# Approximate values from a learned model for possibly hypothetical materials (not simulated directly)

With ML-r²SCAN0, we obtain for RuMg$_{2}$O$_{4}$ (Cmc2$_{1}$) a static permittivity of 14.
With ML-DFT (r2SCAN), we obtain for P$_{2}$ZnPbTe$_{2}$Se$_{2}$ (C2) a static permittivity of 26.
With ML-DFT (r2SCAN), we obtain for PbSeO4 (P21/c) a static permittivity of 25.
Calculations on YbO$_{2}$H$_{2}$Cl (P312) with ML-r²SCAN and r²SCAN+rVV10 yield a static permittivity of 10.